ML-HSE06 + SOC gives the junction between ZnxCd1−xSe (x = 0.375) and InxAl1−xAs (x = 0.8125) on GaSb(001) (remark: this method failed a lab check) a valence band step from In0.8125Al0.1875As to Zn0.375Cd0.625Se of -0.67 eV.